Surrogate-model predictions

monoclinic HfO2, indium on the hafnium site next to lanthanum on the hafnium site | estimated HSE06 | binding energy (positive if they attract) (between neutral defects): 1.25 eV
α-Al2O3, Fe_Al-La_Al complex | estimated HSE06 | binding energy of the pair in charge state -1: 0.27 eV